Approximate values from a learned model for materials that may not exist.

KLi₄NbO₅ [P-1, no. 2], substitutional tungsten on the niobium site (WNb); ML-HSE06 (remark: further charges may be stable); transition level above valence band (+1/0): 3.92 eV
Sr₂Zr₃O₈ [C2/m, no. 12], substitutional fluorine on the oxygen site (FO); ML-r²SCAN with HSE06 band edges (remark: further charges may be stable); transition level above valence band (+1/0): 4.93 eV
W₂SeS₃ [Pm, no. 6], interstitial hydrogen (Hᵢ); ML-HSE06 (remark: further charges may be stable); transition level above valence band (+1/0): 1.15 eV
yttrium arsenate (YAsO₄) [C2/c, no. 15], arsenic on the yttrium site (AsY); ML-HSE06 (remark: further charges may be stable); transition level above valence band (+1/0): 0.99 eV
WMo₂N₆ [C2, no. 5], vacancy on the molybdenum sublattice (VMo); ML-HSE06 (remark: further charges may be stable); transition level above valence band (+1/0): 0.96 eV
Y₃ScO₆ [R-3, no. 148], substitutional chlorine on the oxygen site (ClO); ML-r²SCAN with HSE06 band edges (remark: further charges may be stable); transition level above valence band (+1/0): 5.17 eV
Cu₂CdGeTe₃S [Cm, no. 8], substitutional thulium on the cadmium site (TmCd); ML-r²SCAN+rVV10 with HSE06 band edges (remark: further charges may be stable; 4f levels left out); transition level above valence band (+1/0): 0.76 eV
Tl₂B₄O₇ [P-1, no. 2], boron interstitial (Bᵢ); ML-r²SCAN with HSE06 band edges (remark: further charges may be stable); transition level above valence band (+1/0): 2.97 eV
CaY₂S₄ [Pnma, no. 62], substitutional magnesium on the sulfur site (MgS); ML-r²SCAN+rVV10 with HSE06 band edges (remark: further charges may be stable); transition level above valence band (+1/0): 2.46 eV
La₃YO₆ [R-3, no. 148], substitutional hafnium on the yttrium site (HfY); ML-r²SCAN with HSE06 band edges (remark: further charges may be stable); transition level above valence band (+1/0): 5.06 eV
trigonal hafnium molybdate [P-31c, no. 163], substitutional nitrogen on the oxygen site (NO); ML-HSE06 (remark: further charges may be stable); transition level above valence band (+1/0): 1.60 eV
Li₂PtCl₆ [Fm-3m, no. 225], vacancy on the platinum sublattice (VPt); ML-r²SCAN+rVV10 with HSE06 band edges (remark: further charges may be stable); transition level above valence band (+1/0): 1.32 eV
ZrOSe [P2₁3, no. 198], substitutional hydrogen on the oxygen site (HO); ML-r²SCAN with HSE06 band edges (remark: further charges may be stable); transition level above valence band (+1/0): 2.47 eV
CaSn₂P₂ [P6₃/mmc, no. 194], phosphorus on the tin site (PSn); ML-r²SCAN+rVV10 with HSE06 band edges (remark: further charges may be stable); transition level above valence band (+1/0): 0.32 eV
tin dioxide (SnO₂) [P4₂/mnm, no. 136], substitutional niobium on the tin site (NbSn); ML-HSE06 (remark: further charges may be stable); transition level above valence band (+1/0): 2.72 eV
bismuth orthoborate (BiBO₃) [Cc, no. 9], bismuth on the boron site (BiB); ML-DD-RSH-CAM (remark: further charges may be stable); transition level above valence band (+1/0): 1.78 eV